Estimates, from a fitted model

For each compound: ML-estimated Young's modulus [GPa]; ML-estimated room-temperature thermal conductivity [W/(m K)]; ML-estimated incompressibility [GPa]
Ag2Se0.1O0.9 | 30.0 1.06 77
SrH8S3O10 | 26.7 1.01 22.6
Cr3Sb (Pm-3n) | 178 5.9 125
Ti0.91W0.09C | 477 31.0 253
MnAu3 (Pm-3m, #221) | 104 45.5 134
GdBS3 | 73 1.83 67
Nd0.6CoMg4.4 | 74 22.4 51
Ti0.86Nb0.14C | 473 36.7 249